Machine-learning estimates, not calculations

According to estimated HSE06, Ge on Al's site next to Ta on Al's site in wurtzite AlN in P63mc (remark: shallow levels aren't counted) has a transition level above valence band (-1/-2) of 5.55 eV.